Machine-learning estimates, not calculations

Within ML-estimated r2SCAN+rVV10, an AlF3(01-12)/Ca2Sn(100) stack is found to have an interfacial work of separation of 0.76 J/m².